Machine-learning estimates, not calculations

Compound  System  Functional  Remark  Result
α-quartz SiO2  F_O-S_O pair  estimated HSE06  shallow levels aren't counted  location of ε(+1/-1) above the valence band edge 5.11 eV
monoclinic HfO2  first-neighbour pair formed by W on the Hf sublattice and Ta at a site normally held by Hf  ML-predicted HSE06  shallow levels aren't counted  0/-1 level relative to the VBM 4.85 eV